ML-r2SCAN gives a V_Sr× center in orthorhombic AsNiSr2 (Amm2, No. 38) (under strontium-rich conditions) a defect formation energy of 1.73 eV.
ML-HSE06 with spin–orbit coupling predicts that the interface of Ga0.6875Al0.3125As with Ga0.75In0.25P, strained to GaAs (001) (remark: this method failed a lab check) has a valence band lineup (Al0.3125Ga0.6875As measured from In0.25Ga0.75P) of 0.21 eV.
ML-r2SCAN predicts that hexagonal Ca3Mg6O8S4Zn3 (P-62m, No. 189) (temperature: 300) has a direction-averaged phonon thermal conductivity of the isotopically pure crystal at 300 K from the Boltzmann transport equation with r2SCAN of 5.6 W/(m·K).
ML-r2SCAN+rVV10 predicts that cubic ZnFe2O4(110) with a rhombohedral NaLuS2(10-14) overlayer (remark: this method failed a lab check) has an ideal work of separation (W_sep) of 1.10 J m⁻².